Surrogate-model predictions

a film of MgB2 (10-10) on W5Si3 (101) was studied in ML-estimated r2SCAN+rVV10, where its work of separation equals 4.16 J/m².